Surrogate-model predictions for known or invented materials:

With ML-r2SCAN, we obtain for In3RuY4 (space group No. 123) an imaginary part of the interband dielectric function at 0.5 eV of 32.3.

Calculations on KBa4Ge2Ru2 (space group Fddd) with ML-r2SCAN yield an elastic constant C44 of 7.2 GPa.